Calculated results with some random noise added

## monoclinic hafnium oxide [P2₁/c], Nᵢ-Nᵢ pair
approximate HSE06 results
remark: N_i–N_i(+6) may not be converged; N_i can rearrange into a lower defect
binding energy (> 0 is attractive) for Fermi level at the host's own trapped hole's level: -1.19 eV

## gallium nitride, P(N)-C(Ga) pair
approximate HSE06 results
remark: C_Ga–P_N(+1) can rearrange into a lower defect; C_Ga–P_N can rearrange into a lower defect
binding energy (> 0 is attractive) for C(Ga)• + P(N)× → (C(Ga)-P(N))•: 1.26 eV

## InGaZnO4 [P2/m], Si on Ga's site next to Sn on Ga's site, an ordered alloy
approximate HSE06 results
binding energy (> 0 is attractive) for neutral defects: 0.19 eV

## diamond cubic Si [Fd-3m], Ge on Si's site next to interstitial O
approximate HSE06 results
binding energy (> 0 is attractive) for neutral defects: 0.05 eV

## wurtzite AlN [P63mc], Ga on Al's site next to O on N's site
approximate HSE06 results
binding energy (> 0 is attractive) for neutral defects: 0.32 eV

## low quartz (silica), N(O)-C(Si) pair
approximate HSE06 results
binding energy (> 0 is attractive) for neutral defects: 0.93 eV

## diamond-cubic Ge [Fd-3m], C on Ge's site next to interstitial Li
approximate HSE06 results
binding energy (> 0 is attractive) for neutral defects: 0.89 eV

## 4H-SiC [P63mc], B on C's site next to B on Si's site
approximate HSE06 results
binding energy (> 0 is attractive) for B(C)× + B(Si)′ → (B(C)-B(Si))′: 0.64 eV

## corundum (alumina), Ti(Al)-La(Al) pair
approximate HSE06 results
binding energy (> 0 is attractive) for La(Al)× + Ti(Al)′ → (La(Al)-Ti(Al))′: 0.31 eV

## zinc-blende GaP [F-43m], N on P's site next to N on P's site
approximate HSE06 results
binding energy (> 0 is attractive) for neutral defects: -0.66 eV

## cadmium telluride, In(Cd)-Ga(Cd) pair
approximate HSE06 results
binding energy (> 0 is attractive) for E_F at the CBM: 0.06 eV

## bixbyite indium oxide, Mo(In)-Hf(In) pair
approximate HSE06 results
binding energy (> 0 is attractive) for Hf(In)• + Mo(In)•• → (Hf(In)-Mo(In))•••: -0.54 eV

## h-boron nitride [P6₃/mmc], V(B)-C(B) pair
approximate HSE06 results
remark: v_B can rearrange into a lower defect
binding energy (> 0 is attractive) for C(B)× + V(B)′′ → (C(B)-V(B))′′: 2.44 eV

## 2H-molybdenum disulfide, Ti(Mo)-N(S) pair
approximate HSE06 results
binding energy (> 0 is attractive) for N(S)× + Ti(Mo)′ → (N(S)-Ti(Mo))′: 0.29 eV

## monoclinic ZrO2 [P21/c], N on O's site next to Nb on Zr's site
approximate HSE06 results
remark: N_O–Nb_Zr(+5) may not be converged
binding energy (> 0 is attractive) for N(O)•••• + Nb(Zr)• → (N(O)-Nb(Zr))•••••: -0.61 eV

## rhombohedral lanthanum aluminate [R3̄c], Hᵢ-N(O) pair
approximate HSE06 results
remark: the host may rearrange around N_O–H_i(+2)
binding energy (> 0 is attractive) for N(O)• + Hᵢ• → (N(O)-Hᵢ)••: 0.57 eV

## CuAu-I ordered In₀.₅Ga₀.₅As [P4̄m2], V(In)-Si(Ga) pair, long-range-ordered alloy
approximate HSE06 results
remark: Si_Ga–v_In can rearrange into a lower defect; v_In can rearrange into a lower defect
binding energy (> 0 is attractive) for neutral defects: 0.6 eV

## magnesium oxide, F(O)-F(O) pair
approximate HSE06 results
binding energy (> 0 is attractive) for neutral defects: 0.84 eV